Estimates, from a fitted model

# ML-estimated index of refraction; ML-estimated linear thermal expansion coefficient [×10⁻⁶ K⁻¹]; ML-estimated characteristic Debye temperature [K]; ML-estimated melting temperature [K]; ML-estimated shear modulus μ [GPa]
Al₅La₃O₁₂ = 1.87 7.9 576 2100 79
MoTl₂K₃Cl₃O₁₃ = 1.69 37.3 201 670 10.0
CoRb₂O₂F (No. 225) = 1.73 21.0 240 1000 16.7
Sr3H16C10Br9N11 = 1.70 27.0 200 520 7.2
CdCsH₄I₃O₂ = 1.80 28.1 128 590 6.0
BaLiGaN2 = 2.45 12.2 400 1400 56
VFe₂ClO₄ = 2.21 9.9 371 1500 33.7
Al0.54Ga0.46As = 3.12 5.3 360 1500 43.7
Er₃Al₅S₀.₀₆O₁₁.₉₄ = 1.83 7.1 633 2200 110
Cu0.15Co0.85Re2O8 = 1.96 13.1 250 1000 19.1
Al₂BaSO₃ = 1.79 8.5 385 1900 36.9
Rb2CoBr4(H2O)2 = 1.68 27.4 171 560 7.7
WNaSICl₄ = 2.18 29.1 141 550 6.7
Sm₂Te₂O = 3.17 14.1 206 1800 27.3
La₂Ba₃H₁₂O₁₂ = 1.71 18.5 315 930 21.0
PtI₂ = 3.14 22.5 120 800 10.3
LiFeSiO4 = 1.87 8.9 639 1400 61
RbCTeO₃F₃ (No. 4) = 1.60 29.6 209 610 10.9
La₁.₆₃Y₀.₃₇Zr₂O₇ (No. 227) = 2.07 9.6 518 2400 84
GeMgS₃ = 2.34 11.5 332 1100 26.6
Zr₃Pr₄O₁₂ = 2.11 9.3 482 2500 82
Zn3(BS3)2 = 2.28 10.3 309 1100 24.1
CaH₄O₆Sc = 1.68 14.5 467 940 28.3
TlICl2 = 2.11 38.9 108 430 5.8